Machine-learning estimates, not calculations

TiN(001) on Mg-ended MgB2(0001) (aluminium diboride structure) | estimated r2SCAN+rVV10 (remark: this method has passed no lab check, and failed one on pairs that react) | interfacial work of separation: 1.1 J m⁻²
Pa3̄ palladium diantimonide (100)/Fm3̄m neodymium monotelluride (100) interface | estimated r2SCAN+rVV10 | interfacial work of separation: 1.3 J m⁻²
I4/mmm VNi₃ (101)/Cmcm zirconium pentatelluride (010) interface | estimated r2SCAN+rVV10 | interfacial work of separation: 2.2 J m⁻²
I4₁/amd tin (101)/Pm3̄m NbRh₃ (100) interface | estimated r2SCAN+rVV10 | interfacial work of separation: 3.7 J m⁻²
R3̄ antimony triiodide (0001)/Pmn2₁ AgCu₂PS₄ (010) interface | estimated r2SCAN+rVV10 | interfacial work of separation: 0.3 J m⁻²
Fd-3m LaMg2(111) on R-3 CaSnF6(01-12) | estimated r2SCAN+rVV10 (remark: this method failed a lab check: work of separation) | interfacial work of separation: 3.4 J m⁻²
P4/nmm lanthanum copper oxysulfide (102)/Pca2₁ PtGeSe (010) interface | estimated r2SCAN+rVV10 | interfacial work of separation: 0.6 J m⁻²
R-3c Ti2O3(0001) on Immm CsS(010) | estimated r2SCAN+rVV10 (remark: this method failed a lab check: work of separation) | interfacial work of separation: 1.1 J m⁻²